Machine-learning estimates.

[ML-DFT (r2SCAN)] Ca2 F9 K4 [Amm2]: resistivity × MFP along the best axis = 86 ×10⁻¹⁶ Ω m²
[ML-DFT (r2SCAN)] B2 Ba1 Cu1 O7 Sn1 [P21/c]: phonon free energy Fph(50 K) = 89 meV per atom
[ML-DFT (r2SCAN)] O10 Si2 Sn1 Sr2 Zr1 [P-1]: phonon free energy Fph(298 K) = 50 meV per atom
[ML-r2SCAN+U] Ba2BiNiO6 [P21/c]: κ_min = 0.9 W m-1 K-1
[ML-DFT (r2SCAN)] Pd4 Pt1 Zr1 [F-43m]: absorptive part of the interband relative permittivity at 1.5 eV = 30
[ML-DFT (r2SCAN)] CuSn2Bi3 [P4/mmm]: Re(ε) at 633 nm = -26
[ML-DFT (r2SCAN)] Sr2Ni4SeF13 [P-4m2]: product of electrical resistivity ρ and carrier mean free path λ = 141 ×10⁻¹⁶ Ω m²
[ML-r2SCAN+rVV10 and r2SCAN] As3 Cd2 P9 Ra1 Sb2 [C2]: max. energy harvesting FoM = 0.6 GPa